Estimates, from a fitted model

For each compound: ML-estimated volume per atom [Å³/atom]; ML-estimated shear modulus [GPa]; ML-estimated volume modulus [GPa]; ML-estimated Young modulus [GPa]; ML-estimated formation enthalpy [eV/atom]
BaGe0.67Si0.33O3 | 16.6 33.7 70 86 -2.9
Cd4Ge2O7F2 | 13.4 30.8 100 83 -1.8
RbTa3H2Se | 17.7 31.2 58 81 -0.45
LuBr6Cl3 | 33 4.94 10 12.8 -1.1
K2Na2Lu4P2O13 | 13.3 50 100 124 -3.2
MgAg2Cl2(OF)6 | 14.1 9.5 26 24.9 -1.1
MnBe2H2SeO6 | 10.5 32.3 60 81 -1.9
MnGa2H16C4S4Li4 | 12.1 10.3 18 25.6 -0.40